Machine-learning estimates, not calculations

We ran estimated HSE on Zr-site Be neighboring a Ni interstitial in m-zirconia and found that its binding energy (positive if they attract) (Be_Zr(-2) + Ni_i(+1) → Be_Zr–Ni_i(-1)) is 1.78 eV.
We ran surrogate HSE on a vacancy of O next to interstitial Cu in monoclinic HfO2 (P21/c) (remark: shallow levels aren't counted) and found that its transition level above valence band (+1/0) is 4.88 eV.
When Al-site Be neighboring O-site Cl in sapphire (alumina) is calculated with surrogate HSE, the binding energy (positive if they attract) (Fermi level at the valence band's top) is 0.83 eV.
When C-vacancy-assisted migration of C-site Ca in 4H-silicon carbide (neutral) is calculated with surrogate r²SCAN, the migration barrier is 4.86 eV.